Surrogate-model predictions

{"formula": "HfZrO4", "sg": "Pc", "case": "Lu on Hf's site next to a vacancy of Zr, an ordered alloy", "xc": "surrogate HSE", "binding energy (positive if they attract) (Lu_Hf(+1) + v_Zr(0) → Lu_Hf–v_Zr(+1)) [eV]": 1.16}